Surrogate-model predictions

formula & method & remark & work of separation [J/m²] \\
\hline
Au(100) on a Cs$_2$HgO$_2$(001) substrate & ML-predicted r²SCAN+rVV10 & this method failed a lab check: work of separation & 0.4 \\
V(110)–Ti-terminated CaTiO$_3$(010) interface & ML-predicted r²SCAN+rVV10 & this method failed a lab check: a work of adhesion's change between two substrates & 2.8 \\
TmIn$_3$(100) on a HfB$_2$(10$\bar{1}$1) substrate & ML-predicted r²SCAN+rVV10 & - & 2.6 \\
Pm-3m Cu3Au(100) on Pm-3m YbHg(110) & ML-predicted r²SCAN+rVV10 & - & 2.6 \\
Ti$_5$Te$_4$(110) on a TlInS$_2$(10$\bar{1}$0) substrate & ML-predicted r²SCAN+rVV10 & this method failed a lab check: work of separation & 0.6 \\
RuAl(100) on a MoSe$_2$(0001) substrate & ML-predicted r²SCAN+rVV10 & this method failed a lab check: work of separation & 2 \\
monoclinic MoO$_2$(010) on a MgI$_2$(0001) substrate & ML-predicted r²SCAN+rVV10 & this method failed a lab check: work of separation & 0.2 \\
NbAs(101) on an AgGaTe$_2$(103) substrate & ML-predicted r²SCAN+rVV10 & this method failed a lab check: work of separation & 1.6 \\